{"compound": "As41Ge25P16Te18 glass", "method": "ML-DFT (r2SCAN)", "remark": "a learned potential made the glass", "static k value": 22}
{"compound": "monolayer phosphorene on ZrTe2", "method": "ML-r2SCAN+rVV10", "unrelaxed W_sep [J m-2]": 0.3}
{"compound": "orthorhombic Ba2ZnSb2(011)/orthorhombic YScO3(100) heterojunction", "method": "ML-r2SCAN+rVV10 with HSE06 band edges", "band offset VBM(Ba2ZnSb2) − VBM(YScO3) [eV]": 3.7}
{"compound": "ordered Ta1.5Nb0.5Ni", "space_group": "Fd-3m", "method": "ML-DFT (r2SCAN)", "bulk elastic modulus [GPa]": 213}
{"compound": "Si0.47Y0.45Al0.08O0.922N0.542 glass", "method": "an ML model of a learned potential", "volumetric mass density [g/cc]": 4.0}
{"compound": "Cs4Rb2BiAs", "space_group": "P-6m2", "method": "ML-r2SCAN+rVV10", "formation energy [eV/atom]": -0.5}
{"compound": "F-43m GaSb(110) on Pnma Sb2Se3(100)", "method": "ML-r2SCAN+rVV10 with HSE06 band edges", "band offset VBM(GaSb) − VBM(Sb2Se3) [eV]": 1.1}
{"compound": "BaSrTiZrO6", "space_group": "P21", "method": "ML-DFT (r2SCAN)", "static relative permittivity": 83}